About these data: all values are estimated by a machine-learned model of the named method and are neither calculated nor measured. Some random noise has been added.

Note on the TiN(001)/La-terminated X1 oxyorthosilicate-type La2SiO5(010) interface after the addition of 8.9e14 atoms/cm² of C (remark: not checked against measurements): work of separation (relaxed separated slabs minus the joined interface, per unit area, with the impurity on its preferred side) with ML-estimated r²SCAN is about 0.5 J/m^2.
Within ML-estimated HSE, the binding energy of the complex (neutral pair from neutral constituents, energy released on pairing) for substitutional nitrogen on the silicon site complexed with substitutional niobium on the germanium site in zinc-blende Si0.5Ge0.5 (ordered alloy) comes to 2.35 eV.
Going by ML-estimated r²SCAN+rVV10, the separation energy per unit area (after relaxation, impurity kept on the side that minimizes the energy) for a layer of Cu(111) on a substrate of ilmenite-type ZnTiO3(0001) with H at an areal density of 7.5 nm^-2 sandwiched between them (remark: this method failed a lab check: a work of adhesion's change between two substrates) should be 0.83 J/m^2.
Within ML-estimated r²SCAN, the bulk-to-interface segregation energy for an interstitial Na atom at the buried interface of Zr5Ge3 (Mn5Si3 type)-covered Si(111) (remark: an idealized interface) comes to -1.42 eV.
System: a vanadium substitutional adjacent to Li in an interstitial position in diamond cubic silicon (Fd-3m); functional: ML-estimated HSE; association energy for neutral defects (energy cost of separating the pair): 0.91 eV.
The ML-estimated r²SCAN dopant segregation energy for interstitial Pt at the interface of V3Ir on Si(001) (remark: an idealized interface) is -2.6 eV.
Property: film-substrate work of separation (including relaxation, with the impurity remaining on the surface where it is more stable); system: an overlayer of Rh(111) on rhombohedral perovskite-type LaAlO3(10-14) with 4.1e14 C atoms per square centimetre at the buried interface (remark: not checked against measurements); ML-estimated r²SCAN value: 1.0 J/m^2.
The entry for the Ta interstitial held at the Mg3V cluster in diamond-cubic germanium (Fd-3m, no. 227) (remark: all defects neutral) records the ML-estimated HSE stepwise interstitial binding energy as about 2.6 eV.
Turning to Ga on the Ge sublattice where TaSi2 (CrSi2 type) meets Ge(110) (remark: an idealized interface), the ML-estimated r²SCAN bulk-to-interface segregation energy amounts to -0.3 eV.
Within ML-estimated r²SCAN, the relaxed work of separation for Pd(111) bonded to olivine-type BeAl2O4(100) with 9.7 Cl atoms per square nanometre in between (remark: not checked against measurements) comes to 0.7 J/m^2.
ML-estimated HSE puts the pair binding energy (> 0 is attractive) for neutral defects for Fe_Ge-Sb_Ge in α-Ge at 1.7 eV.
Method: ML-estimated r²SCAN; property: relaxed separation energy per unit area; structure: molybdite-type MoO3(100) covered first with 4.6e14 S atoms per square centimetre and then with Cu(111) (remark: not checked against measurements); value: about 0.1 J/m^2.
This section concerns the complex formed by substitutional Ni and a Li interstitial (Ni_Ge–Li_i) in diamond-cubic Ge, whose association energy (neutral pair from neutral constituents, > 0 is attractive) in ML-estimated HSE is 1.45 eV.
Here the capture energy (drop in energy on adding one neutral interstitial to the neutral cluster) for the Sc_i defect trapped by a vacancy whose nearest neighbours include one Al in Si is given by ML-estimated HSE as 2.29 eV.
